Machine-learning estimates (not calculations).

crystal	symmetry	system	method	remark	result
β-(Al0.625Ga0.375)2O3/β-(Al0.375Ga0.625)2O3 interface on β-Al0.5Ga1.5O3(001)	-	-	an ML model of a dielectric-dependent hybrid + spin-orbit coupling	this method failed a lab check	band offset VBM(first layer) − VBM(second layer) -0.13 eV
Hf6Nb5Co5Sb4	Cm	-	ML-r2SCAN	-	unscreened plasma frequency 1.56 eV
Cd4SeS3	Pmn21	I on Se's site	ML-HSE06	further charges may be stable	E(0/1+) - E_VBM 2.03 eV
ZnS0.6875Te0.3125/Cd0.25Mg0.75S on ZnSe(001)	-	-	ML-HSE06 + spin-orbit coupling	this method failed a lab check	band offset VBM(first layer) − VBM(second layer) 1.65 eV
Ru2B3/3C-SiC(001) interface	-	-	ML-r2SCAN	-	interface energy per unit area 1.59 J/m²
amorphous Si84La10Ta6 oxide	-	-	ML-r2SCAN	a learned potential made the glass	formation energy -3.00 eV atom⁻¹
cobalt aluminide (110) in contact with ilmenite-type magnesium titanate (0001)	-	-	ML-r2SCAN+rVV10 with HSE06 band edges	-	φBn 1.86 eV
InGaP2/Mg0.7Nb0.3O1.45 interface	-	-	ML-r2SCAN with hybrid band edges	a learned potential made the glass; this method failed a lab check	band offset CBM(insulator) − CBM(semiconductor) 1.40 eV
fluorite O2Th	-	-	ML-r2SCAN	-	εs 20.1
TiPt8 on BP(001)	-	-	ML-r2SCAN with HSE06 band edges	this method failed a lab check	φBn 1.26 eV
Be3Mg5SSe7	Cm	-	ML-vdW-DF3-opt2	-	heat of formation -1.12 eV atom⁻¹
Ir3Sn4	Pnma	-	ML-r2SCAN	-	bulk modulus B0 143 GPa
Zn0.0625Cd0.9375Se0.9375Te0.0625/AlAsSb (Sb content 31.25%) interface on GaAs(001)	-	-	ML-HSE06 + spin-orbit coupling	this method failed a lab check	band offset CBM(second layer) − CBM(first layer) 0.81 eV
Li4MnS7Si2	Cc	manganese monovacancy (V_Mn)	ML-HSE06	further charges may be stable	E(0/1+) - E_VBM 0.34 eV
F5MnY	C2/c	-	ML-r2SCAN+U and HSE06	-	εs 8.2
MgVO4	I4122	-	ML-r2SCAN+U and HSE06	-	high-frequency dielectric constant 3.40
Sn	I41/amd	dilute-limit Cu incorporation	ML-r2SCAN	-	heat of solution ΔH_sol from the pure element 0.75 eV
Ag7Se4	Pnma	-	ML-r2SCAN	-	rigidity modulus 11.7 GPa
GaAsSb (Sb content 93.75%)/Cd0.375Mg0.625S0.3125Se0.6875 interface on InP(001)	-	-	ML-HSE06 + spin-orbit coupling	this method failed a lab check	band offset VBM(first layer) − VBM(second layer) 2.28 eV
Br4Cs2Cu	Cmce	-	ML-r2SCAN+rVV10 and HSE06	-	εs 6.6
Ga7Mg	Fm-3m	-	ML-r2SCAN	-	heat of formation 0.06 eV atom⁻¹
Ba2Ge6SrZn9	Pnma	(101) surface plane	ML-RPBE	-	ΔE_H (RPBE) -0.22 eV
O5U2	Pbam	-	ML-HSE06	-	estimated electronic band gap 3.13 eV
Ca3Pb3RhSe5	C2/m	-	ML-r2SCAN	-	bulk modulus B0 51.0 GPa